Estimates from a network trained on simulations for known or invented materials.

| formula | symmetry | case | theory | remark | formation energy with Fermi level in mid gap [eV] |
|---|---|---|---|---|---|
| orthorhombic Zn3CdSi4As8 | Pmc21 | substitutional neodymium on the zinc site (Nd(Zn)), at the defect's most favorable μ limit | ML-r2SCAN+rVV10 with HSE06 band edges | further charges may be stable | 2.55 |